Q: What does ML-r²SCAN+rVV10 give for amorphous Si76La24 oxynitride with 35% N (remark: a learned potential made the glass)?
A: The Young's modulus (Y) is 107 GPa.

Task: estimate the ML-r²SCAN+rVV10 result for melt-quenched amorphous Se-Sb-Ga (42 at.% Sb and 12 at.% Ga, balance Se) (remark: a learned potential made the glass).
Answer: Young's modulus (Y) 26 GPa

Q: What does ML-r²SCAN+rVV10 give for melt-quenched amorphous Bi-Al-O (cation ratio Bi:Al = 65:35) (remark: a learned potential made the glass)?
A: The Young's modulus (Y) is 59 GPa.

Q: What does ML-r²SCAN+rVV10 give for melt-quenched amorphous lithium titanium tellurium oxide (Li0.53Ti0.37Te0.1O1.205) (remark: a learned potential made the glass)?
A: The Young's modulus (Y) is 84 GPa.

Task: estimate the ML-r2SCAN result for a-Co-P-W-B (12 at.% P, 11 at.% W and 10 at.% B, balance Co) (remark: a learned potential made the glass; the modulus is about 15% above a fully relaxed glass's).
Answer: Young's modulus (Y) 181 GPa

Q: What does ML-r²SCAN+rVV10 give for melt-quenched amorphous silicon sodium oxide (Si0.6Na0.4O1.4) (remark: a learned potential made the glass)?
A: The Young's modulus (Y) is 51 GPa.

Task: estimate the ML-r²SCAN+rVV10 result for melt-quenched amorphous germanium niobium bismuth oxide (Ge0.88Nb0.07Bi0.05O2.01) (remark: a learned potential made the glass).
Answer: Young's modulus (Y) 42 GPa

Q: What does ML-r²SCAN+rVV10 give for melt-quenched amorphous B-Si-Sb-Sn (29 at.% Si, 14 at.% Sb and 11 at.% Sn, balance B) (remark: a learned potential made the glass)?
A: The Young's modulus (Y) is 88 GPa.

Q: What does ML-r²SCAN+rVV10 give for melt-quenched amorphous WMgLuON (18.4 at.% W, 12.4 at.% Mg, 6.8 at.% Lu, 31.2 at.% O and 31.2 at.% N) (remark: a learned potential made the glass)?
A: The Young's modulus (Y) is 110 GPa.

Q: What does ML-r2SCAN give for a-Fe-B-P (17 at.% B and 12 at.% P, balance Fe) (remark: a learned potential made the glass; the modulus is about 15% above a fully relaxed glass's)?
A: The Young's modulus (Y) is 169 GPa.

Task: estimate the ML-r²SCAN+rVV10 result for melt-quenched amorphous Se-Te-As-S (31 at.% Te, 14 at.% As and 6 at.% S, balance Se) (remark: a learned potential made the glass).
Answer: Young's modulus (Y) 16 GPa

Q: What does ML-r2SCAN give for a-Ni-P-Ti (16 at.% P and 10 at.% Ti, balance Ni) (remark: a learned potential made the glass; the modulus is about 15% above a fully relaxed glass's)?
A: The Young's modulus (Y) is 127 GPa.

Task: estimate the ML-r²SCAN+rVV10 result for melt-quenched amorphous Si-Mo-Sc-B (25 at.% Mo, 23 at.% Sc and 12 at.% B, balance Si, ρ = 2.286 g/cm³) (remark: a learned potential made the glass).
Answer: Young's modulus (Y) 156 GPa

Task: estimate the ML-r²SCAN+rVV10 result for amorphous Si64Nb36 oxide (remark: a learned potential made the glass).
Answer: Young's modulus (Y) 58 GPa

Q: What does ML-r²SCAN+rVV10 give for melt-quenched amorphous O-Si (18 at.% Si, balance O, ρ = 2.368 g/cm³) (remark: a learned potential made the glass)?
A: The Young's modulus (Y) is 94 GPa.

Q: What does ML-r²SCAN+rVV10 give for melt-quenched amorphous Se-Te-Ge (29 at.% Te and 20 at.% Ge, balance Se) (remark: a learned potential made the glass)?
A: The Young's modulus (Y) is 16 GPa.